Rough figures, taken from calculations and perturbed at random

Hf0.5Zr0.5O2 in hafnia's polar orthorhombic form, with Hf and Zr in alternate (001) planes, N-on-O substitution in the first coordination shell of substitutional Mg on the Hf site
functional: approximate HSE06
remark: the host may rearrange around Mg_Hf–N_O(0)
transition level below conduction band (+2/0): 3.89 eV